Surrogate-model predictions

| crystal | theory | remark | interface separation energy [J m⁻²] |
|---|---|---|---|
| Pmn21 WTe2(001) on P63/mcm Ti5Si3(10-11) | estimated r2SCAN+rVV10 | - | 1.44 |
| Fm-3m Al(110) on R-3m Sr3V2O8(0001) | estimated r2SCAN+rVV10 | this method failed a lab check: work of separation | 0.73 |
| NaCl-type KI(110)/Th3P4-type Th₃Sb₄(110) junction | estimated r2SCAN+rVV10 | - | 0.52 |
| orthorhombic MoO₃(100)/cubic CaSe(100) junction | estimated r2SCAN+rVV10 | - | 0.42 |
| Pm-3m TiRu(110) on Fm-3m CoSi2(110) | estimated r2SCAN+rVV10 | - | 4.57 |
| orthorhombic Pt₂Ge₃(100)/tetragonal CoSn₂(101) junction | estimated r2SCAN+rVV10 | - | 2.16 |
| bct In(001)/cubic KHgF₃(110) junction | estimated r2SCAN+rVV10 | this method failed a lab check: work of separation | 1.47 |
| Fm-3m Pd(111) on Fm-3m PbSe(111) | estimated r2SCAN+rVV10 | this method failed a lab check: work of separation | 1.4 |
| Fm-3m YSb(100) on Pm-3m TiIr3(100) | estimated r2SCAN+rVV10 | - | 3.07 |
| Fm-3m NaCl(100) on P42/nmc ZrO2(001) | estimated r2SCAN+rVV10 | - | 0.31 |
| I4/mmm NbGa3(001) on Cmcm InI(010) | estimated r2SCAN+rVV10 | this method failed a lab check: work of separation | 0.84 |
| rhombohedral Bi(0001)/trigonal Rb₂PtC₂(112̄0) junction | estimated r2SCAN+rVV10 | this method failed a lab check: work of separation | 0.57 |
| cubic LaCd(110)/B2 ThTe(110) junction | estimated r2SCAN+rVV10 | - | 1.75 |
| tetragonal Cr₅B₃(112)/cubic TiRu(100) junction | estimated r2SCAN+rVV10 | - | 4.73 |
| tetragonal HgCdTe₂(100) [zincblende (110)]/trigonal Sm₂O₂Se(011̄1) junction | estimated r2SCAN+rVV10 | - | 0.31 |
| orthorhombic Ca₃SiO(001)/tetragonal Ba₂PbO₄(110) junction | estimated r2SCAN+rVV10 | - | 1.82 |